Estimates from a network trained on simulations for known or invented materials (not calculations):

crystal & space group & system & theory & ionization energy [eV] \\
\hline
(111)-oriented NiSnF₆ surface & Fm3̄m & from the bulk band edges & ML-HSE06 & 10.74 \\
(101)-oriented Ba₃SnO₅ surface & I4/mcm & from the bulk band edges & ML-r2SCAN & 4.33 \\
Cs3AlGe2O7 & C2/c & (110) surface, from the bulk band edges & ML-HSE06 & 5.07 \\
(001)-oriented α-MnC₂O₄·2H₂O surface & - & from the bulk band edges & ML-HSE06 & 6.66 \\
(010)-oriented SeP₈ surface & P1̄ & from the bulk band edges & ML-HSE06 & 5.67 \\
(010)-oriented Na₂Cu₂PoO₆ surface & C2/m & from the bulk band edges & ML-HSE06 & 6.41 \\
(001)-oriented La₄Cu₆MnTe₁₀ surface & P1̄ & from the bulk band edges & ML-HSE06 & 5.02 \\
(0001)-oriented KYO₂ surface & R3̄m & from the bulk band edges & ML-HSE06 & 2.40 \\